Surrogate-model predictions

Crystal & Method & Remark & Result \\
\hline
Sn(100)/cuprite-type Cu2O(111) & ML-r2SCAN+rVV10 & this method failed a lab check: a work of adhesion's change between two substrates & interface separation energy 1.3 J/m2 \\
orthorhombic NiGe(101)/cubic NbO(100) & ML-r2SCAN+rVV10 & - & work of separation per unit area 3.3 J/m2 \\
Fm-3m Ni(100) on I4/mcm W2B(211) & ML-r2SCAN+rVV10 & - & work of separation per unit area 5 J/m2 \\
rhombohedral InSe(0001)/trigonal SrMg2Bi2(0001) & ML-r2SCAN+rVV10 & - & work of separation per unit area 0.3 J/m2 \\
cubic MgPd(111)/c-BN(110) & ML-r2SCAN+rVV10 & this method failed a lab check: work of separation & work of separation per unit area 1.5 J/m2 \\
rhombohedral SrSn2As2(0001)/triclinic CaGe2O5(10-1) & ML-r2SCAN+rVV10 & this method failed a lab check: work of separation & work of separation per unit area 0.7 J/m2 \\
orthorhombic Ba5Sb4(100)/rock-salt LiF(100) & ML-r2SCAN+rVV10 & - & work of separation per unit area 0.3 J/m2 \\
tetragonal La2O2Te(101)/L-Mg2NF(101) & ML-r2SCAN+rVV10 & - & work of separation per unit area 0.9 J/m2 \\
Fm-3m NdS(100) on P6322 Ni3N(0001) & ML-r2SCAN+rVV10 & - & work of separation per unit area 2.6 J/m2 \\
TiN(001) on SrO-ended SrTiO3(001) (cubic perovskite structure) & ML-r2SCAN+rVV10 & this method failed a lab check: a work of adhesion's change between two substrates & interface separation energy 0.8 J/m2 \\
Al(001)/W5Si3-type W5Si3(101) & ML-r2SCAN+rVV10 & this method has passed no lab check, and failed one on pairs that react & interface separation energy 3.2 J/m2 \\
hexagonal Ta2GaC(0001)/L12 NbIr3(111) & ML-r2SCAN+rVV10 & - & work of separation per unit area 5.9 J/m2 \\